Estimates for ideal, clean interfaces

We ran ML-r2SCAN+rVV10 on Sc3InN(110) on Tm(0001) and found that its work of separation is 2.27 J/m².